Estimates for ideal, clean interfaces

I4/mcm Mo2B(211) grown on P6_3/mmc SrIn2P2(0001) by ML-estimated r2SCAN+rVV10 (remark: this method failed a lab check: work of separation) -> interface separation energy 2.31 J/m^2
Pm-3n Mo3Ge(110) grown on Fm-3m Pt(110) by ML-estimated r2SCAN+rVV10 -> interface separation energy 6.33 J/m^2
Fm-3m CaF2(111) grown on P-3m1 MgAl2C2(0001) by ML-estimated r2SCAN+rVV10 -> interface separation energy 0.6 J/m^2
C2/m Sr2Ru3O10(10-1) on Cmcm ZrSi2(010) by ML-estimated r2SCAN+rVV10 -> interface separation energy 4.91 J/m^2
P6/mmm YB2(10-11) grown on Pna2_1 ZnGeN2(010) by ML-estimated r2SCAN+rVV10 (remark: this method failed a lab check: work of separation) -> interface separation energy 2.77 J/m^2
Fd-3m YPt2(111) grown on P2_12_12_1 BaSiO3(001) by ML-estimated r2SCAN+rVV10 (remark: this method failed a lab check: work of separation) -> interface separation energy 1.47 J/m^2
F-43m GaN(100) on I4/mmm SnF4(001) by ML-estimated r2SCAN+rVV10 -> interface separation energy 0.86 J/m^2
Pm-3m ScAl3(100) grown on Cmcm CaAg(001) by ML-estimated r2SCAN+rVV10 -> interface separation energy 1.95 J/m^2